Estimated by a model fitted to DFT

When the first-neighbour pair formed by one O atom in an interstitial position and an extra Mn atom between lattice sites in sapphire (Al2O3) is calculated with estimated HSE06, the neutral complex dissociation energy is 3.23 eV.
We ran estimated HSE06 on a complex of Mn substituting for Ga and a single Ca atom replacing Ga at nearest-neighbour separation in zinc-blende GaP and found that its binding energy (positive if they attract) (Fermi level at mid-gap) is -0.29 eV.
When a complex of interstitial K and interstitial vanadium in diamond cubic Si is calculated with surrogate HSE06, the pair binding energy for (K(i)-vanadium(i)) (q = +2) formed from K(i) (q = +1) + vanadium(i) (q = +1) (isolated defects minus complex) is -0.01 eV.
When Mo substituting for Ga paired with Sn substituting for Ga in monoclinic Ga2O3 is calculated with estimated HSE06, the complex binding energy with E_F at the host's own trapped hole's level is -1.07 eV.
When an extra, interstitial iron atom beside tellurium at a phosphorus site in ZB InP is calculated with ML-estimated HSE06, the binding energy (positive if they attract) (between neutral defects) is 0.06 eV.
When the Be_Zr substitutional defect next to interstitial Mn in monoclinic ZrO2 is calculated with ML-HSE06, the pair binding energy at total charge +4 is 1.82 eV.
When a nearest-neighbor pair of La replacing a Zn atom and a Cl_S substitution in zinc-blende ZnS is calculated with ML-predicted HSE06, the binding energy (positive if they attract) (Cl_S(+1) + La_Zn(+1) → Cl_S–La_Zn(+2)) is -0.32 eV.
We ran surrogate HSE06 on a Li_i interstitial beside In at a Si site in 4H-SiC and found that its binding energy with the Fermi level at the valence band's top is 0.42 eV.